Estimates, from a fitted model

For each compound: ML-estimated band gap [eV]; ML-estimated formation enthalpy per atom [eV per atom]; ML-estimated Debye temperature [K]; ML-estimated melting point [K]
Cs0.99K0.01Ag5Te3 | 0.64 -0.35 132 1040
Cs2Pt0.96Zn0.04Br6 | 1.8 -1.22 112 808
TiNiW0.0272Sb0.0008O3 | 2.5 -2.47 592 1928
CeZn9As4P3 | 0.60 -0.48 302 1370
CsZr0.32W1.68O6 | 3.5 -2.44 283 1349
NiC2S1.94O0.06N2 | 2.5 0.12 267 737
CdGa0.05In1.95S4 | 2.4 -0.79 243 1369
Li5GaS4 [#11] | 3.9 -1.40 416 1337
Hf0.19Ti0.81Se2 | 0.09 -1.25 225 1392
Hg0.25Mg0.75Se | 2.3 -1.14 210 1423
NiHfTa2O8 | 3.5 -2.96 450 2135
Ca3Fe2WO9 | 2.0 -2.62 503 1871
Ba6Zn3SiMoSe13 | 1.7 -1.52 200 1400
Cs0.05Rb0.95Cl [#225] | 8.3 -2.24 164 962
Zn2FeSbO6 | 2.4 -1.72 525 1575
DyTl2P2S7 | 2.5 -0.84 195 1022
Sr1.96Ba0.04CaWO6 | 3.6 -3.04 415 2494
Cs3.8Rb0.2GeP4Se12 | 2.0 -0.71 132 784
Bi2H22C8N2Cl8O | 3.0 -0.35 204 437
KHoHgSe3 | 2.4 -1.37 168 1230
InAs0.29P0.71 | 1.1 -0.35 283 1246
Cu3P2Se8 | 1.4 -0.19 204 782
C24H56TeI9N4 | 1.8 -0.11 189 416
SrCl1.84Br0.16 | 7.2 -2.86 238 1085